These calculated values have been blurred a little, so none is exact

Q: What does approximate hybrid DFT (HSE06) give for the Al–B complex (Al_Ga–B_Ga) in gallium nitride?
A: The binding energy of the complex for (Al_Ga–B_Ga)^+ formed from Al_Ga^0 + B_Ga^+ (isolated defects minus complex) is -0.24 eV.

Q: What does approximate hybrid DFT (HSE06) give for the Li–vacancy complex (Li_Zn–V_Zn) in zinc selenide (remark: Li_Zn–v_Zn can rearrange into a lower defect; the host may rearrange around v_Zn(+1))?
A: The binding energy of the complex for (Li_Zn–V_Zn)^0 formed from Li_Zn^- + V_Zn^+ (isolated defects minus complex) is 0.85 eV.

Q: What does approximate hybrid DFT (HSE06) give for the Al–Zn complex (Al_In–Zn_In) in bixbyite indium oxide in No. 206?
A: The binding energy of the complex for neutral pair from neutral constituents (isolated defects minus complex) is 0.07 eV.

Q: What does approximate hybrid DFT (HSE06) give for the Al–Ca complex (Al_Ga–Ca_Ga) in β-gallium oxide?
A: The binding energy of the complex for (Al_Ga–Ca_Ga)^+ formed from Al_Ga^0 + Ca_Ga^+ (isolated defects minus complex) is 0.12 eV.

Q: What does approximate hybrid DFT (HSE06) give for a sulfur–tungsten divacancy (V_S–V_W) in tungstenite (tungsten disulfide) in No. 194?
A: The binding energy of the complex for neutral pair from neutral constituents (isolated defects minus complex) is 2.69 eV.

Q: What does approximate hybrid DFT (HSE06) give for the C–S complex (C_P–S_P) in indium phosphide?
A: The binding energy of the complex for (C_P–S_P)^0 formed from C_P^- + S_P^+ (isolated defects minus complex) is 0.42 eV.

Task: estimate the approximate hybrid DFT (HSE06) result for the Hf–N complex (Hf_Si–N_O) in alpha-quartz silica in No. 154.
Answer: binding energy of the complex for (Hf_Si–N_O)^2+ formed from Hf_Si^0 + N_O^+ + h⁺ (isolated defects minus complex) 1.46 eV

Q: What does approximate hybrid DFT (HSE06) give for Si on Hf's site next to interstitial O in monoclinic HfO2 in P21/c?
A: The binding energy of the complex for (Si_Hf–O_i)^0 formed from Si_Hf^0 + O_i^0 (isolated defects minus complex) is 0.74 eV.

Task: estimate the approximate hybrid DFT (HSE06) result for the Si–Ta complex (Si_Hf–Ta_Hf) in HZO in No. 7 (long-range-ordered alloy) (remark: some electrons of Si_Hf–Ta_Hf(-2) may be the host's own; some electrons of Si_Hf(-2) may be the host's own).
Answer: binding energy of the complex for (Si_Hf–Ta_Hf)^2- formed from Si_Hf^2- + Ta_Hf^0 (isolated defects minus complex) 0.42 eV

Q: What does approximate hybrid DFT (HSE06) give for the Be–vacancy complex (Be_Al–V_As) in aluminum arsenide?
A: The binding energy of the complex for (Be_Al–V_As)^0 formed from Be_Al^- + V_As^+ (isolated defects minus complex) is 1.43 eV.

Task: estimate the approximate hybrid DFT (HSE06) result for the N–vacancy complex (N_Te–V_Te) in zinc telluride (remark: the host may rearrange around N_Te–v_Te(-1); N_Te–v_Te can rearrange into a lower defect; v_Te can rearrange into a lower defect).
Answer: binding energy of the complex for (N_Te–V_Te)^- formed from N_Te^- + V_Te^0 (isolated defects minus complex) 0.57 eV

Q: What does approximate hybrid DFT (HSE06) give for the Mg–H complex (Mg_Al–H_i) in α-alumina?
A: The binding energy of the complex for neutral pair from neutral constituents (isolated defects minus complex) is 6.02 eV.

Q: What does approximate hybrid DFT (HSE06) give for O on P's site next to S on P's site in zinc-blende GaP in F-43m (remark: the host may rearrange around O_P–S_P(0))?
A: The binding energy of the complex for neutral pair from neutral constituents (isolated defects minus complex) is 1.32 eV.

Q: What does approximate hybrid DFT (HSE06) give for the Al–Na complex (Al_Ti–Na_Sr) in tetragonal strontium titanate (remark: sensitive to the host's soft mode; the perfect host can distort, which the reference lacks; the host may rearrange around Al_Ti–Na_Sr(0))?
A: The binding energy of the complex for neutral pair from neutral constituents (isolated defects minus complex) is 0.78 eV.

Task: estimate the approximate hybrid DFT (HSE06) result for the Al–Al complex (Al_Zn–Al_Zn) in sphalerite (zinc sulfide).
Answer: binding energy of the complex for EF at midgap (isolated defects minus complex) -0.44 eV

Task: estimate the approximate hybrid DFT (HSE06) result for the Y–vacancy complex (Y_Al–V_Al) in aluminum nitride (remark: Y_Al–v_Al can rearrange into a lower defect; v_Al can rearrange into a lower defect).
Answer: binding energy of the complex for EF at midgap (isolated defects minus complex) 0.63 eV

Task: estimate the approximate hybrid DFT (HSE06) result for the Al–B complex (Al_Si–B_Si) in beta-silicon nitride.
Answer: binding energy of the complex for neutral pair from neutral constituents (isolated defects minus complex) 1.11 eV

Task: estimate the approximate hybrid DFT (HSE06) result for Si on In's site next to a vacancy of In in CuAu-I ordered InGaAs2 in P-4m2 (an ordered alloy) (remark: v_In can rearrange into a lower defect).
Answer: binding energy of the complex for EF at midgap (isolated defects minus complex) 0.49 eV

Q: What does approximate hybrid DFT (HSE06) give for the N–S complex (N_As–S_As) in gallium arsenide?
A: The binding energy of the complex for EF at the VBM (isolated defects minus complex) is 0.21 eV.

Task: estimate the approximate hybrid DFT (HSE06) result for N on O's site next to a vacancy of La in hexagonal La2O3 in P-3m1 (remark: the host may rearrange around N_O(+3); N_O(+3) may not be converged; the host may rearrange around v_La(-1)).
Answer: binding energy of the complex for (N_O–V_La)^2+ formed from N_O^3+ + V_La^- (isolated defects minus complex) 4.72 eV

Task: estimate the approximate hybrid DFT (HSE06) result for the O–Sn complex (O_C–Sn_C) in cubic diamond (carbon).
Answer: binding energy of the complex for (O_C–Sn_C)^+ formed from O_C^+ + Sn_C^0 (isolated defects minus complex) 3.33 eV

Task: estimate the approximate hybrid DFT (HSE06) result for the Hf–Y complex (Hf_Ge–Y_Ge) in alpha-quartz germanium dioxide (remark: Hf_Ge–Y_Ge(-1) is lower with its parts further apart; Y_Ge can rearrange into a lower defect).
Answer: binding energy of the complex for (Hf_Ge–Y_Ge)^- formed from Hf_Ge^0 + Y_Ge^- (isolated defects minus complex) 0 eV

Task: estimate the approximate hybrid DFT (HSE06) result for the Au–O complex (Au_Si–O_i) in silicon.
Answer: binding energy of the complex for (Au_Si–O_i)^+ formed from Au_Si^+ + O_i^0 (isolated defects minus complex) 0.69 eV

Task: estimate the approximate hybrid DFT (HSE06) result for Al on Si's site next to O on N's site in Si2N2O in Cmc21.
Answer: binding energy of the complex for (Al_Si–O_N)^+ formed from Al_Si^0 + O_N^+ (isolated defects minus complex) 1.12 eV